Task: estimate the ML-r2SCAN+rVV10 result for bilayer ZrTeS4 (remark: this method failed a lab check).
Answer: work of separation 0.254 J/m²